Neural-network predictions (not calculations):

## NaYO4 (space group Pc), (001) surface, from the bulk band edges
ML-r2SCAN results
E<sub>vac</sub> − E<sub>VBM</sub>: 4.33 eV

## ScAl<sub>3</sub>(111) [Pm-3m]/Lu<sub>2</sub>Si<sub>2</sub>O<sub>7</sub>(110) [C2/m]
ML-r²SCAN+rVV10 with HSE06 band edges results
remark: this method failed a lab check
electron barrier height: 1.72 eV

## Co<sub>2</sub>NiPd<sub>6</sub> (space group Fmmm, No. 69)
ML-PBEsol + spin-orbit coupling results
ρ(300 K): 3.41 μΩ·cm

## non-crystalline B-Hf-O-N (cation ratio B:Hf = 61:39, N/(N+O) = 0.35)
ML-r²SCAN+rVV10 results
remark: a learned potential made the glass
Young's modulus of elasticity: 108 GPa

## Ta<sub>3</sub>N<sub>5</sub>(011) (pseudobrookite type) with an Os(0001) overlayer
ML-r²SCAN+rVV10 results
remark: this method failed a lab check
work of interfacial separation per unit area: 2.05 J/m^2

## non-crystalline SiTaYHfO<sub>x</sub> (Si:Ta:Y:Hf = 43:37:12:8)
ML-r2SCAN results
remark: a learned potential made the glass
E<sub>form</sub>: -3.05 eV atom⁻¹

## a-Al<sub>0.9</sub>Zn<sub>0.1</sub>O<sub>1.45</sub> deposited on InGaSb<sub>2</sub>
ML-r²SCAN with hybrid band edges results
remark: a learned potential made the glass; this method failed a lab check
ΔE<sub>c</sub> (Al<sub>0.9</sub>Zn<sub>0.1</sub>O<sub>1.45</sub> relative to InGaSb<sub>2</sub>): 2.76 eV

## monolayer PtSe2 on Rh(111)
ML-r²SCAN+rVV10 results
ideal work of separation (unrelaxed): 1.84 J/m^2

## SrSiO3 (space group P21/c), interstitial O
ML-DD-RSH-CAM results
remark: further charges may be stable
trap level E<sub>t</sub> − E<sub>v</sub> (0/-1): 4.80 eV

## single-layer ZrS<sub>2</sub>/Bi(01-12) interface
ML-r²SCAN+rVV10 with HSE06 band edges results
remark: this method failed a lab check
electron barrier height: 0.29 eV

## P63/mcm Nb5N6(10-10) on Fm-3m Na2Se(110)
ML-r²SCAN+rVV10 with HSE06 band edges results
remark: this method failed a lab check
electron barrier height: 0.31 eV

## Sc solute in Au at 800 K
ML-r2SCAN results
GB segregation free energy: -0.14 eV

## LiCr4CoNi6B12 (space group P2)
ML-r2SCAN results
compression modulus: 239 GPa

## InZr<sub>2</sub> (space group Pnma, No. 62)
ML-r2SCAN results
estimated bandgap energy: 0.00 eV

## Ba<sub>3</sub>BiCs<sub>6</sub>In<sub>4</sub>Sb<sub>8</sub>Sc (space group C2/m, No. 12)
ML-r2SCAN results
remark: without LO-TO splitting
maximum zone-center phonon frequency (no LO-TO splitting): 206 cm-1

## CaO<sub>5</sub>Ti<sub>2</sub> (space group Pbam, No. 55), substitutional gadolinium on the calcium site, Δμ at the growth limit of lowest defect ΔH<sub>f</sub>
ML-r²SCAN with HSE06 band edges results
remark: further charges may be stable
E<sub>form</sub> (E<sub>F</sub> at midgap): -2.10 eV